compound	symmetry	system	theory	result
AsS2SbSe	Pnma	-	ML-r2SCAN meta-GGA	effective mass of electrons 0.3 m_0
C2SiZr3	P6_3/mmc	(10-11) surface plane	ML-r2SCAN meta-GGA	surface formation energy 2.1 J/m²